Predictions of a model fitted to DFT for possibly hypothetical materials

[ML-r2SCAN] orthorhombic Ac3GeS2 (space group Pmma, orthorhombic): lowest-energy plasmon = 11 eV
[ML-r2SCAN] orthorhombic Ga2Cu5Ca (space group Immm, orthorhombic): lowest-energy plasmon = 13 eV
[ML-r2SCAN] rhombohedral Mn3Zr21GeN7 (space group R-3m, rhombohedral): lowest-energy plasmon = 17 eV
[ML-r2SCAN] orthorhombic Sc3OCr (space group Cmcm, orthorhombic): lowest-energy plasmon = 11 eV
[ML-r2SCAN] Zn5OsGa4 (space group P4/mmm): lowest-energy plasmon = 15 eV
[ML-r2SCAN+rVV10] orthorhombic RuNbS4 (space group Amm2, orthorhombic): lowest-energy plasmon = 10 eV
[ML-r2SCAN+rVV10] monoclinic Au28AgSr16 (space group P2/m, monoclinic): lowest-energy plasmon = 9 eV
[ML-r2SCAN] Ca2Ir4Ga3Bi (space group P-4m2): lowest-energy plasmon = 14 eV
[ML-r2SCAN] hexagonal IrDy2As2 (space group P63/mmc, hexagonal): lowest-energy plasmon = 17 eV
[ML-r2SCAN] trigonal Sc4Sn3B16Ir (space group P-3m1, trigonal): lowest-energy plasmon = 19 eV
[ML-r2SCAN] tetragonal Al2CuNi9 (space group P4/mmm, tetragonal): lowest-energy plasmon = 14 eV
[ML-r2SCAN] trigonal Ta2LiS6 (space group P-31m, trigonal): lowest-energy plasmon = 6 eV
[ML-r2SCAN] orthorhombic In3Ni4Sr2 (space group Cmce, orthorhombic): lowest-energy plasmon = 12 eV
[ML-r2SCAN] cubic Pd2CrSc (space group Fm-3m, cubic): lowest-energy plasmon = 10 eV
[ML-r2SCAN] trigonal AlTi5Si3 (space group P-3m1, trigonal): lowest-energy plasmon = 18 eV
[ML-r2SCAN] Nb2PtPd (space group P4/mmm): lowest-energy plasmon = 13 eV
[ML-r2SCAN] orthorhombic RhCo5 (space group Cmmm, orthorhombic): lowest-energy plasmon = 11 eV
[ML-r2SCAN] orthorhombic Fe4GeAsRh10 (space group Pbam, orthorhombic): lowest-energy plasmon = 20 eV
[ML-r2SCAN] Zr2Zn2Ni2IrPt (space group I-4m2): lowest-energy plasmon = 14 eV
[ML-r2SCAN] Ta4Ni (space group C2/m): lowest-energy plasmon = 22 eV
[ML-r2SCAN] tetragonal NiV4Ge (space group I422, tetragonal): lowest-energy plasmon = 20 eV
[ML-r2SCAN] Ni7Rh2Cu2 (space group I41md): lowest-energy plasmon = 11 eV
[ML-r2SCAN] tetragonal Zn3Au4MgY2 (space group P-4m2, tetragonal): lowest-energy plasmon = 11 eV
[ML-r2SCAN] orthorhombic Ca6AgPd5 (space group Cmmm, orthorhombic): lowest-energy plasmon = 10 eV
[ML-r2SCAN] monoclinic AuNb2Ti3 (space group C2/m, monoclinic): lowest-energy plasmon = 14 eV
[ML-r2SCAN] orthorhombic GaPd5Hf6 (space group Cmmm, orthorhombic): lowest-energy plasmon = 13 eV
[ML-r2SCAN] orthorhombic PtSc2Si6 (space group Cmmm, orthorhombic): lowest-energy plasmon = 18 eV
[ML-r2SCAN] ZrPtHf (space group P-3m1): lowest-energy plasmon = 14 eV
[ML-r2SCAN] trigonal Pt6V3TiZr2 (space group P3m1, trigonal): lowest-energy plasmon = 13 eV
[ML-r2SCAN] tetragonal IrCu3ZnAl3Y (space group I-4m2, tetragonal): lowest-energy plasmon = 16 eV
[ML-r2SCAN] orthorhombic Al4Pt3Ca2Si2 (space group Cmmm, orthorhombic): lowest-energy plasmon = 16 eV
[ML-r2SCAN] tetragonal Ga5PdLa (space group P4/mmm, tetragonal): lowest-energy plasmon = 14 eV